Neural-network predictions for real and hypothetical materials

We ran ML-HSE06+SOC on MgS0.875Se0.125/ZnS0.375Se0.625 on In0.25Ga0.75As(110) (remark: this method failed a lab check) and found that its valence band offset (first layer relative to the second layer) is -1.25 eV. When melt-quenched amorphous (PbO)0.667(Ta2O5)0.187(Al2O3)0.147 is calculated with ML-r²SCAN+rVV10 (remark: a learned potential made the glass), the ρ is 7.40 g/cc. We ran ML-r²SCAN+rVV10 with HSE06 band edges on Pm-3m TiIr3(110) on I4/mmm Ba4As2O(001) (remark: this method failed a lab check) and found that its electron barrier height is 0.15 eV. When PtWO4 [F222, no. 22] (temperature: 300) is calculated with ML-r²SCAN, the isotopically pure average lattice thermal conductivity at 300 K (r2SCAN, BTE) is 12.2 W m⁻¹ K⁻¹. When the (211) surface of Ca5SbI4 [I4/m] is calculated with ML-r²SCAN, the work function is 2.59 eV. We ran ML-r²SCAN+rVV10 on La10Si8O3 (10-10) on a BaSnO3 (110) substrate, lattice match 2 (remark: this method failed a lab check) and found that its work of separation per unit area is 2.38 J/m². We ran ML-r²SCAN+rVV10 with HSE06 band edges on 1L GeS in contact with TaSe2 (remark: this method failed a lab check) and found that its electron barrier height is 2.13 eV. When a MgTa2O6 (100)/SrCaSi (100) junction is calculated with ML-r²SCAN+rVV10 with HSE06 band edges, the valence band offset (film relative to the substrate) is -4.15 eV. We ran ML-r²SCAN with HSE06's shift on amorphous Se65Te35 (remark: a learned potential made the glass; this method failed a lab check) and found that its estimated Tauc gap is 0.83 eV. We ran ML-r²SCAN on Mg8Sn5Bi3Te4As (11-20) [R3m, no. 160] and found that its surface energy γ is 0.46 J/m². When KNa17Y3VO16 [C2/c] is calculated with ML-r²SCAN+rVV10, the conduction-band effective mass is 3.6 m₀. When melt-quenched amorphous (SiO2)0.509(La2O3)0.183(ZrO2)0.225(HfO2)0.083 is calculated with ML-r²SCAN+rVV10 (remark: a learned potential made the glass), the ρ is 4.81 g/cc. We ran ML-r²SCAN on an YAu/BAs (001) stack and found that its interface energy is -0.25 J/m². We ran ML-HSE06+SOC on In0.25Al0.3125Ga0.4375N/AlN on Al0.25Ga0.75N(0001) (remark: this method failed a lab check) and found that its conduction band offset (second layer relative to the first layer) is 1.68 eV. When a Cd (0001)/N-terminated TaN (0001) (tungsten carbide type) stack is calculated with ML-r²SCAN+rVV10 (remark: this method failed a lab check), the interface separation energy is 1.66 J/m². When Pd5Te (10-10) [P6322, no. 182] is calculated with ML-r²SCAN, the work function is 4.75 eV.